Predictions of a model fitted to DFT for known or invented materials (not calculations).

According to an ML model of the study of a defect (r2SCAN, against HSE06's band edges), zinc at an interstitial site (Zn_i) in BaLa2Al2TiO9 (#158) (remark: further charges may be stable) has a defect formation energy at mid-gap under the most favorable growth conditions of 3.91 eV.
At the ML-DFT (r2SCAN) level, MgPtGa2 (#229) shows a predicted E_gap of 0.00 eV.
At the ML-r2SCAN+U level, a (010) slab of NaCeP4O12 (#15) (from the bulk band edges) shows an E_vac − E_VBM of 6.12 eV.
At the ML-r2SCAN with HSE06 band edges level, niobium at the titanium position (NbTi) in Ba4Ti3O10 (#42) (growth conditions most conducive to defect formation) (remark: further charges may be stable) shows an energy of defect formation with the Fermi level at the gap centre of -0.80 eV.
At the ML-r2SCAN+U level, a (110) slab of pyrochlore gadolinium ruthenate shows an E_vac − E_VBM of 4.29 eV.
At the ML-r2SCAN on a learned potential's paths level, oxygen vacancy diffusion in MgO (magnesia) (#186) (ion charge: -2, path: the easiest) shows an E_m of 1.74 eV.
At the ML-hybrid DFT (HSE06) level, Sr4As2S (#122) shows a predicted E_gap of 2.12 eV.
According to ML-DFT (r2SCAN), a-SiO2/(Ho,Sm)O_x/a-HfO2 (interlayer with Ho:Sm = 50:50 and 3.6×10¹⁴ cations cm⁻²) (remark: a learned potential made the glass; this method failed a lab check; the HfO2 is largely crystalline) has a threshold voltage shift ΔV_th of -0.423 V.